Estimates, from a fitted model

Columns: ML-estimated elastic constant C11 [GPa]; ML-estimated energy of formation [eV per atom]; ML-estimated linear thermal expansion coefficient [10⁻⁶/K]; ML-estimated room-temperature thermal conductivity [W m⁻¹ K⁻¹]
Au0.96Fe0.04 = 188 0.04 15.6 110
Ni0.7Cr0.3 = 289 0.01 12.4 32.6
La4N = 80 -0.67 9.7 13.8
Ta0.297Al0.22Fe0.45Mo0.033 = 372 -0.28 8.1 9.2
Fe0.28Ni0.72 = 245 -0.10 11.5 137
IrSi2 = 236 -0.50 7.8 44.0
Sr2Fe3Se5 = 73 -1.1 14.7 1.31
GdNi2SiGe = 214 -0.74 12.0 20.4